{"formula": "C₁₁H₁₁N₃O₂S", "sg": "P-1, triclinic", "xc": "ML-HSE06", "estimated least direct gap [eV]": 3.7}
{"formula": "LaMnO₅", "sg": "P4/nmm, tetragonal", "xc": "ML-HSE06", "estimated least direct gap [eV]": 2.0}